Approximate values from a learned model for real and hypothetical materials.

[ML-DFT (r2SCAN)] Ti [P6/mmm], dilute Sb solute: impurity solution energy relative to its pure element = -1.33 eV
[ML-r2SCAN+U and HSE06] Mg4Te6S3N2O10 [Fd-3m]: static ε_r = 15.1